Values estimated by a neural network (not calculations):

When GeTe2 [P21/c] is calculated with ML-r2SCAN+rVV10, the frequency of the uppermost LO branch as q → 0 is 256 cm⁻¹.
We ran ML-r2SCAN+SOC on Bi2O6S [C2/c] and found that its magnitude of the conduction-band spin splitting is 0.0 meV.
We ran ML-r2SCAN meta-GGA on Ca2LaZnC [Fmm2] and found that its reflectance at a wavelength of 650 nm is 45.8 %.
We ran ML-r2SCAN+SOC on CaAg2GeSe2S2 [C2] and found that its r2SCAN E_g w/ SOC is 0.62 eV.
When Al11Y3 [Immm] is calculated with ML-r2SCAN meta-GGA, the square root of the mean-square Fermi velocity is 6.12 ×10⁵ m/s.
We ran ML-r2SCAN meta-GGA on PdYZn2 [I-42d] and found that its ω_p,min is 2.92 eV.
We ran ML-r2SCAN+rVV10 on 87.6SiO2-12.4Bi2O3 glass (mol%) (remark: a learned potential made the glass) and found that its average cation coordination number is 4.12.
We ran ML-r2SCAN meta-GGA on LaNi2B2C [I4/mmm] (remark: probably metallic, and in good metals electrons carry most of the heat) and found that its minimum lattice thermal conductivity is 1.37 W/mK.
We ran ML-r2SCAN meta-GGA on Ag5FO16Tb4Ti4 [I-4] and found that its largest longitudinal component of the piezoelectric stress tensor in any direction is 0.25 C m⁻².
When Eu2PoSI8 [R-3m] is calculated with ML-r2SCAN meta-GGA, the largest local moment is 6.6 μ_B.
We ran ML-r2SCAN+U on In2O5P [P-1] and found that its B is 97 GPa.
When MoPd5Pt11Ti6Zr [Amm2] is calculated with ML-r2SCAN meta-GGA, the cohesive energy of the solid is 5.97 eV atom⁻¹.
When O6SnWZn [P-31c] (300 K) is calculated with ML-r2SCAN meta-GGA, the median group speed of heat-conducting phonon modes is 2.74 km s⁻¹.
We ran ML-r2SCAN+SOC on RbKB2Br8 [C2/c] and found that its r2SCAN E_g w/ SOC is 4.95 eV.
When CoPt2Si [P4/mmm] is calculated with ML-r2SCAN meta-GGA, the ε″ (interband, 5 eV) is 8.6.
We ran ML-r2SCAN meta-GGA on Ba2CuNPr [P4/mmm] and found that its A_U is 0.40.
When Ba4SrMg5 [P4/mmm] is calculated with ML-r2SCAN meta-GGA, the modulus of elasticity is 27.6 GPa.
When AlCo3Ni8VY [C2/m] is calculated with ML-r2SCAN meta-GGA, the ρλ is 17.6 ×10⁻¹⁶ Ω m².
When Nb3Fe3H [Fd-3m] is calculated with ML-r2SCAN meta-GGA, the total magnetic moment per atom is 0.957 Bohr magnetons per atom.
When Ga2IrPtSr [C2/c] is calculated with ML-r2SCAN meta-GGA, the C11 is 152 GPa.
When selenium on the arsenic site in icosahedral boron arsenide (AsB6) is calculated with ML-r2SCAN with HSE06 band edges (remark: further charges may be stable), the transition level ε(-/0) measured down from the CBM is 0.19 eV.
When Al2As2CaO7 [R32] is calculated with ML-r2SCAN shifted to the HSE06 gap, the direct-transition absorption onset at α = 10 × 10⁴ cm⁻¹ is 5.71 eV.
We ran ML-r2SCAN meta-GGA on AuGa2LaPd [P4/nmm] and found that its ρ is 9.6 g/cc.
When Au2BTi2 [R-3m] is calculated with ML-r2SCAN meta-GGA, the cohesive energy of the solid is 5.06 eV atom⁻¹.
When Hf2MgInTe [P4/mmm] is calculated with ML-r2SCAN meta-GGA, the average interband ε₂ between 800 and 2500 nm is 19.6.
We ran ML-r2SCAN+rVV10 on As16Cs35Rb5Sb8Sn8 [Cmce] and found that its total magnetic moment per atom is 0.000 Bohr magnetons per atom.
We ran ML-r2SCAN meta-GGA on EuF4Sn [P2/m] and found that its energy by which FM order is favored over the best competing order is 0 meV per magnetic atom.
We ran ML-r2SCAN+rVV10 on Li5ScS4 [P21/m] and found that its modulus of elasticity is 67 GPa.
We ran ML-r2SCAN+U+rVV10 shifted to the HSE06 gap on F5H8MnN2 [Pnma] and found that its optical absorption coefficient for vertical transitions at a wavelength of 589 nm is 0.0 per μm.
When W(110) [Im-3m] on top of Fe3Si(110) [Fm-3m], lattice match 3 is calculated with ML-r2SCAN+rVV10, the shortest interatomic distance across the interface is 2.51 Å.
When Bi2Ca2SeSr2 [I4/mmm] is calculated with ML-r2SCAN+rVV10, the minimum lattice thermal conductivity is 0.429 W/mK.
We ran ML-r2SCAN meta-GGA on Al2GeS6 [Cmce] and found that its optical polarizability is 28.4 Å³ per formula unit.